- V2CrIr9 (P4/mmm): ML-DFT-r2SCAN colour CIELAB (L*) 86
- Pd₂PtGa₃ (P-3m1): ML-DFT-r2SCAN resistivity times mean free path along worst axis 11 ×10⁻¹⁶ Ω m²
- IrGa₂Al (P6₃/mmc): ML-DFT-r2SCAN net magnetic moment 0.00 μB per atom
- InTbTe₂ (P4/mmm): ML-r²SCAN+rVV10 density 6.9 g/cm³
- Nb₅Ga₂Sb (I4/mcm): ML-DFT-r2SCAN mean interband ε2 from 800 to 2500 nm 42
- melt-quenched amorphous Hf₂₀.₈Ta₆.₉Al₅.₃O₆₆.₉: ML-r²SCAN+rVV10 (remark: a learned potential made the glass) mean coordination of the cations 6.0
- La₂Cr₉Pd₂Rh₃Au₃ (F222): ML-DFT-r2SCAN size of the spin polarisation at Fermi level 1 %
- Sc6GaNi2 (Immm): ML-DFT-r2SCAN reflectance (450 nm) 49 %